Estimated by a model fitted to DFT

compound	functional	remark	work of separation [J/m²]
R3̄m B₁₃C₂ (0001) covered by P6₃/mmc Hf (0001)	surrogate r2SCAN+rVV10	-	5.24
I4/mcm CuAl₂ (110) covered by Pm3̄m Ti₃AlN (110)	surrogate r2SCAN+rVV10	-	3.75
P3̄m1 CaO₂H₂ (0001) covered by P6/mmm TaB₂ (101̄2)	surrogate r2SCAN+rVV10	this method failed a lab check: work of separation	1.04
R3̄m NaHoS₂ (101̄1) covered by Fm3̄m LiH (100)	surrogate r2SCAN+rVV10	-	0.39
R3̄m RbNdO₂ (101̄4) covered by Fm3̄m Rh (100)	surrogate r2SCAN+rVV10	this method failed a lab check: work of separation	1.33
P3̄m1 Tm₂O₂S (011̄1) covered by Fm3̄m YPo (100)	surrogate r2SCAN+rVV10	this method failed a lab check: work of separation	1.34
Fm3̄m HfO₂ (111) covered by P6₃/mmc Sc₂O₂S (0001)	surrogate r2SCAN+rVV10	-	2.53
P63/mmc PdTe(10-10) on Cmcm SrSn(010)	surrogate r2SCAN+rVV10	-	1.07
Fe (110)/Sr-ended cubic perovskite-type SrVO₃ (001) interface	surrogate r2SCAN+rVV10	this method has passed no lab check, and failed one on pairs that react	1.21
P6₃/mmc Ru₂B₃ (101̄2) covered by Im3̄m Na (110)	surrogate r2SCAN+rVV10	-	1.88
P3̄m1 Ta₂C (011̄1) covered by I4₁/amd Sn (101)	surrogate r2SCAN+rVV10	-	2.36
I4₁/amd MoB (001) covered by P4/mmm BaNb₄O₆ (001)	surrogate r2SCAN+rVV10	-	1.62
F4̄3m BN (100) covered by Pm3̄m NbIr₃ (100)	surrogate r2SCAN+rVV10	this method failed a lab check: work of separation	3.69
Ce (111)/matlockite-type LaOBr (001) interface	surrogate r2SCAN+rVV10	this method failed a lab check: a work of adhesion's change between two substrates	0.67
Fm-3m Ni(100) on P63/mmc WSe2(0001)	surrogate r2SCAN+rVV10	this method failed a lab check: work of separation	1.3
Nb (110)/rutile-type SnO₂ (101) interface	surrogate r2SCAN+rVV10	this method failed a lab check: a work of adhesion's change between two substrates	4.03